Crystal; Space group; Method; ε″ (interband, 1.25 eV)
Ca₂HfIr₂; I4/mmm; ML-DFT-r2SCAN; 18.6
AgZr₃Te₆; R3̄; ML-DFT-r2SCAN; 12.5
Mg4RhAgAu2; R-3m; ML-DFT-r2SCAN; 19.6
CaZrCo4P4; P4/mmm; ML-DFT-r2SCAN; 22.1
Sr₂YGa; Fm3̄m; ML-DFT-r2SCAN; 23.9
Ba₂AuSn₂; C2/m; ML-DFT-r2SCAN; 14.0
Cu₂HfSn; P6₃/mmc; ML-DFT-r2SCAN; 23.1
CaZr₄Rh₅; Pmc2₁; ML-DFT-r2SCAN; 26.7
Ba₆Se₅Cl; C2/m; ML-r2SCAN+rVV10; 0.100
MgAgAu₂; Fm3̄m; ML-DFT-r2SCAN; 14.1
VNi2RhAu2; Pm; ML-DFT-r2SCAN; 56.0
HfCrSn₂; P4/mmm; ML-DFT-r2SCAN; 28.5